{"compound": "ClH₁₆N₃O₂PdSi₁₅", "space_group": "P1̄, #2", "method": "ML-r2SCAN+rVV10", "effective mass of a hole (m*_h) [m0]": 4.7}
{"compound": "La₄CaCr₃O₁₂ (lanthanum calcium chromium oxide)", "space_group": "P1̄, #2", "method": "ML-HSE06", "optical permittivity ε_opt": 5.20}
{"compound": "Ni-In-Sn compound Ni₂InSn", "space_group": "Pmmn, #59", "system": "(010) surface plane", "method": "ML-r2SCAN", "work function Φ [eV]": 4.43}
{"compound": "amorphous Hf54Y38B5Fe3 oxide", "method": "ML-r2SCAN with HSE06's shift", "remark": "a learned potential made the glass; this method failed a lab check", "predicted E_Tauc [eV]": 5.05}
{"compound": "Sr2GeO4", "space_group": "P21/c", "system": "Br on O's site, in the growth that favours it most", "method": "ML-r2SCAN with HSE06 band edges", "remark": "further charges may be stable", "formation energy (E_F = E_g/2) [eV]": 1.84}
{"compound": "Nb₃Ir/β-Ga₂O₃(010) Schottky junction", "method": "ML-r2SCAN with HSE06 band edges", "remark": "this method failed a lab check", "φ_Bn [eV]": 0.27}
{"compound": "CdInIrO₆ (cadmium indium iridium oxide)", "space_group": "P312, #149", "method": "ML-HSE06", "predicted energy gap [eV]": 0.31}
{"compound": "O₅S₂Sr₃Zr₂", "space_group": "Cmc2₁, #36", "method": "ML-r2SCAN", "elastic shear modulus [GPa]": 52}
{"compound": "orthorhombic AlInN₂(010) [wurtzite (10-10)] on a 4H SiC(0001)A substrate, coincidence cell 3", "method": "ML-r2SCAN+rVV10 with HSE06 band edges", "valence band lineup (AlInN₂ measured from SiC) [eV]": -0.70}
{"compound": "Ba₅SrO₆ (barium strontium oxide)", "space_group": "C2/m, #12", "system": "oxygen-site chlorine, in the growth that favours it most", "method": "ML-r2SCAN with HSE06 band edges", "remark": "further charges may be stable", "formation energy (E_F = E_g/2) [eV]": -0.32}
{"compound": "cubic Si(100) on an orthorhombic GeSe(100) substrate", "method": "ML-r2SCAN+rVV10 with HSE06 band edges", "valence band lineup (Si measured from GeSe) [eV]": 0.12}
{"compound": "Ni2Ge on Si(111), with segregated Sr", "method": "ML-r2SCAN", "specific interface energy γ_i [J/m^2]": 0.04}
{"compound": "NaInS₂ (sodium indium sulfide)", "space_group": "Pna2₁, #33", "system": "interstitial indium", "method": "ML-r2SCAN+rVV10 with HSE06 band edges", "remark": "further charges may be stable", "ε(+/0) − E_v [eV]": 2.84}
{"compound": "La-Sc-Mg compound LaScMg₂", "space_group": "P4/mmm, #123", "method": "ML-r2SCAN", "enthalpy of formation [eV/atom]": -0.05}
{"compound": "Mg₂GaF₇ (magnesium gallium fluoride)", "space_group": "P1̄, #2", "system": "(11̄2) surface plane", "method": "ML-r2SCAN", "surface energy γ [J/m^2]": 0.69}
{"compound": "O₆Sb₂Sn", "space_group": "C2/c, #15", "system": "oxygen-site chlorine", "method": "ML-HSE06", "remark": "further charges may be stable", "ε(0/−) − E_v [eV]": 2.11}